| Compound | Symmetry | System | Functional | Remark | Result |
|---|---|---|---|---|---|
| orthorhombic La12H16C7O5 | #40 | - | ML-r2SCAN+rVV10 | - | effective hole mass 2.1 m0 |
| orthorhombic HAlSeS | #24 | Al_H + H_Al antisite pair, charge: 0 | ML-DFT-r2SCAN | - | ΔE for site exchange of a nearby atom pair 2.3 eV |
| trigonal HfSnAg2Se5 | #147 | - | ML-DFT-r2SCAN | - | plasma frequency 0.4 eV |
| Sc2Sb on Si(111) | - | - | ML-r2SCAN with HSE06 band edges | this method failed a lab check | electron Schottky barrier 0.2 eV |
| c-BN(001)/Mo2N interface | - | - | ML-DFT-r2SCAN | - | interfacial energy σ 3.2 J/m^2 |
| KEu2MoO6 | C2/m | - | ML-DFT-r2SCAN | - | r2SCAN plasma frequency 0.4 eV |
| triclinic W6Sn3Ra8Ba4O36 | #2 | temperature: 300 | ML-DFT-r2SCAN | - | κL (avg., isotopically pure, 300 K, r2SCAN-BTE) 1.6 W/mK |
| monoclinic BiKSe2 | #15 | vacant Bi site (Va_Bi) | ML-r2SCAN with HSE06 band edges | further charges may be stable | (0/-1) CTL above the VBM 0.6 eV |
| LaLuO3 | Pnma | Co on La's site, in the growth that favours it most | ML-r2SCAN with HSE06 band edges | further charges may be stable | defect formation energy E^f for a mid-gap Fermi level 0.9 eV |
| Lu42S27Se31 glass | - | - | ML-DFT-r2SCAN | a learned potential made the glass | low-frequency dielectric constant 16 |
| (210) cubic FeSi7H6 surface | #215 | from the bulk band edges | ML-DFT-HSE06 | - | ionization potential (IP) 5.4 eV |
| Er5SiS4 | I4/m | - | ML-r2SCAN+rVV10 | - | formation energy from the elements -2.1 eV per atom |